According to ML-DFT-r2SCAN, the a-SiO2/a-HfO2 interface with Yb–Ti oxide interlayer (cation ratio 50:50, total cation dose 10.9×10¹⁴ cm⁻²) (remark: a learned potential made the glass; this method failed a lab check; the HfO2 is largely crystalline) has a ΔVth of -0.092 V.